Estimates for ideal, clean interfaces

| Formula | Functional | Remark | Work of separation [J/m²] |
|---|---|---|---|
| cubic YPd₃(100) covered by cubic Ca(100) | ML-estimated r2SCAN+rVV10 | - | 2.85 |
| tetragonal GeO₂(110) covered by tetragonal Fe₂B(101) | ML-estimated r2SCAN+rVV10 | this method failed a lab check: work of separation | 1.28 |